Within ML-HSE06, Na3InF6 in P21/c is found to have an electronic contribution to the dielectric constant of 1.9.

Within ML-r2SCAN+U, BaCu10O6 in P42212 (remark: without LO-TO splitting) is found to have a maximum zone-center phonon frequency (no LO-TO splitting) of 670 cm⁻¹.

Within ML-r2SCAN+rVV10 with HSE06 band edges, a Zn(0001) contact on NdRhO3(011) (remark: this method failed a lab check; 4f levels left out) is found to have an n-type Schottky barrier height of 0.9 eV.

Within ML-r2SCAN, a (310)-oriented surface of ReAs2 in Pnnm, orthorhombic (from the bulk band edges) is found to have an ionisation energy of 5.1 eV.